- BiF6Ga (space group Fm-3m, no. 225): ML-r²SCAN hole mass 0.98 m_e
- CaPScSe (space group R3m, no. 160): ML-r2SCAN+rVV10 hole mass 0.47 m_e
- O9Rb2STe3 (space group Pbca, no. 61): ML-r2SCAN+rVV10 hole mass 4.6 m_e
- FeO6PdPtSc (space group P1, no. 1): ML-r2SCAN+U hole mass 3.9 m_e